Machine-learning estimates, not calculations

| Crystal | Symmetry | System | Theory | Result |
|---|---|---|---|---|
| zinc-blende ZnTe | - | 1NN complex of a single Sc atom replacing Zn with Cl substituting for Te | estimated HSE06 | binding energy (Fermi level at mid-gap) 0.01 eV |
| wurtzite GaN | - | O interstitial immediately neighbouring Y at a site normally held by Ga | ML-estimated HSE06 | complex binding energy with E_F at the conduction band's bottom 0.87 eV |
| 2H-WSe2 | - | silicon on the tungsten site next to a Na_i interstitial | ML-estimated HSE06 | neutral binding energy 1.54 eV |
| rhombohedral LaAlO3 | - | substitutional Ta on the La sublattice beside an As atom occupying an Al site | surrogate HSE06 | energy lowering upon pairing, As_Al(-2) + Ta_La(-1) → As_Al–Ta_La(-3) 0.65 eV |
| diamond-cubic Ge | Fd-3m | C on Ge's site next to interstitial Cr | ML-HSE06 | complex binding energy with E_F at mid-gap 0.17 eV |
| monoclinic HfO2 | P21/c | Y on Hf's site next to interstitial vanadium (V, which isn't a vacancy) | ML-estimated HSE06 hybrid DFT | binding energy (positive if they attract) (Y_Hf(-1) + vanadium_i(-1) → Y_Hf–vanadium_i(-2)) 0 eV |
| bixbyite Y2O3 | - | first-neighbour pair formed by Ta on the Y sublattice and As at a site normally held by O | ML-HSE06 | binding energy for As_O(-1) + Ta_Y(-1) → As_O–Ta_Y(-2) 0.97 eV |
| InGaZnO4 | P2/m | Sr replacing an In atom beside Si on the Zn site, an ordered alloy | ML-HSE06 | binding energy at E_F = mid-gap 0.74 eV |
| bixbyite In2O3 | Ia-3 | complex of an extra, interstitial C atom and an extra, interstitial Cu atom | ML-predicted HSE06 | pair binding energy (C_i(0) + Cu_i(+1) → C_i–Cu_i(+1)) 0.86 eV |
| litharge-type SnO | - | Ga on Sn's site next to Sc on Sn's site | surrogate HSE06 | complex binding energy for total charge 0 0.33 eV |
| beta-Ga2O3 | C2/m | O vacancy next to an extra, interstitial F atom | ML-estimated HSE06 | binding energy for all-neutral constituents 2.28 eV |
| silicon | - | Na_Si substitution beside an Ag atom occupying a Si site | estimated HSE06 | Fermi-level-dependent binding energy at the valence band's top 1.89 eV |
| zinc-blende GaAs | - | nearest-neighbour pair of interstitial Mn and the W_Ga substitutional defect | ML-estimated HSE06 | equilibrium binding energy at mid-gap 0.46 eV |
| baddeleyite (ZrO2) | - | N interstitial beside C substituting for O | ML-HSE06 | fixed-charge binding energy for C_O(+3) + N_i(-1) → C_O–N_i(+2) 3.38 eV |
| zircon, ZrSiO4 | - | first-neighbour pair formed by a single C atom replacing O and Mo substituting for Zr | ML-estimated HSE06 | binding energy of the complex formed via C_O(-2) + Mo_Zr(-1) → C_O–Mo_Zr(-3) -0.1 eV |
| diamond | - | Co_i defect directly beside N on the C sublattice | ML-estimated HSE06 | binding energy (positive if they attract) (N_C(+1) + Co_i(+1) → N_C–Co_i(+2)) -1.23 eV |